Machine-learning estimates, not calculations

{"compound": "cubic diamond (C)", "system": "Hf_C-La_C", "method": "ML-predicted hybrid DFT (HSE06)", "complex binding energy (Hf_C⁺ + La_C²⁺ -> (Hf_C-La_C)³⁺, positive means attraction) [eV]": 3.52}
{"compound": "orthorhombic Si2N2O", "space_group": "Cmc21, #36", "system": "nitrogen-vacancy-assisted migration of nitrogen-site arsenic, triply positive", "method": "ML-estimated DFT (r2SCAN)", "migration barrier [eV]": 3.62}